Within ML-r2SCAN+rVV10, YAgIn2S6 in P-31c is found to have a conduction-band effective mass of 0.8 m0.
C<sub>20</sub>H<sub>18</sub>MgO in P2<sub>1</sub>, No. 4 was studied in ML-r2SCAN+rVV10, where its conduction-band effective mass equals 6 m0.
Within ML-r2SCAN+rVV10, CsSrAsTe<sub>3</sub> in P2<sub>1</sub>/c, No. 14 is found to have a conduction-band effective mass of 0.7 m0.
MnNbCl<sub>6</sub> in P-31c, No. 163 was studied in ML-r2SCAN+U+rVV10, where its conduction-band effective mass equals 7 m0.